Within ML-DFT-r2SCAN, hexagonal Sm5Si3O (space group P6_3/mcm, hexagonal) is found to have a reflectance (λ = 650 nm) of 43.0 %. Within ML-DFT-r2SCAN, orthorhombic Ca2LaAl4 (space group Immm, orthorhombic) is found to have a reflectance (λ = 650 nm) of 55.0 %.